| Crystal | Symmetry | Functional | Result |
|---|---|---|---|
| C<sub>46</sub>H<sub>26</sub>Cl<sub>6</sub> | P-1, #2 | ML-r2SCAN with spin–orbit coupling | r2SCAN gap with SOC 1.9 eV |
| Sc3MnAlS7 | P6_3, hexagonal | ML-r²SCAN | largest phonon band gap 50 cm-1 |